Crystal & Functional & Remark & Electron barrier [eV] \\
\hline
ReSi on 4H-SiC(000-1) & ML-r2SCAN with HSE06 band edges & this method failed a lab check & 1.6 \\
ZrIr3 in contact with GaAs(001) & ML-r2SCAN with HSE06 band edges & this method failed a lab check & 0.5 \\
TiAl3 on GaAs(001) & ML-r2SCAN with HSE06 band edges & this method failed a lab check & 0.4 \\
VSi2 in contact with AlN(000-1) & ML-r2SCAN with HSE06 band edges & this method failed a lab check & 1.9 \\
MgCu2 in contact with ZnO(0001) & ML-r2SCAN with HSE06 band edges & this method failed a lab check & -0.4 \\
Mg in contact with diamond(001) & ML-r2SCAN with HSE06 band edges & this method failed a lab check & 4.5 \\
VPd2 in contact with ZnO(000-1) & ML-r2SCAN with HSE06 band edges & this method failed a lab check & 0.2 \\
Ca5Si3 in contact with c-BN(110) & ML-r2SCAN with HSE06 band edges & this method failed a lab check & 2.1 \\
PdCu3 on ZnO(10-10) & ML-r2SCAN with HSE06 band edges & this method failed a lab check & 0.4 \\
VSn2 in contact with 6H-SiC(000-1) & ML-r2SCAN with HSE06 band edges & this method failed a lab check & 1.6 \\
WN in contact with Si(111) & ML-r2SCAN with HSE06 band edges & this method failed a lab check & 0.3 \\
ScNi2 in contact with InAs(001) & ML-r2SCAN with HSE06 band edges & this method failed a lab check & -0.5 \\
ErSi on diamond(111) & ML-r2SCAN with HSE06 band edges & this method failed a lab check; 4f levels left out & 4.1 \\
Hf3Rh5 in contact with 4H-SiC(0001) & ML-r2SCAN with HSE06 band edges & this method failed a lab check & 1.4 \\
NbH2 in contact with AlSb(001) & ML-r2SCAN with HSE06 band edges & this method failed a lab check & 0.8 \\
TiCr2 in contact with GaAs(110) & ML-r2SCAN with HSE06 band edges & this method failed a lab check & 0.5 \\
Ru2B3 on SiGe(110) & ML-r2SCAN with HSE06 band edges & this method failed a lab check & 0.6 \\
ZrN in contact with InAlAs2(001) & ML-r2SCAN with HSE06 band edges & this method failed a lab check & 0.6 \\
Pd3Sn on O-terminated diamond(110) & ML-r2SCAN with HSE06 band edges & this method failed a lab check & 3.4 \\
PdSi on AlGaN2(000-1) & ML-r2SCAN with HSE06 band edges & this method failed a lab check & 1.9 \\
TiPdGe on AlGaAs2(110) & ML-r2SCAN with HSE06 band edges & this method failed a lab check & 0.8 \\
Ti2AlC in contact with β-Ga2O3(100) & ML-r2SCAN with HSE06 band edges & this method failed a lab check & 0.0 \\
YRh5 in contact with H-terminated diamond(110) & ML-r2SCAN with HSE06 band edges & this method failed a lab check & 4.2 \\
YAu in contact with InP(001) & ML-r2SCAN with HSE06 band edges & this method failed a lab check & 0.0 \\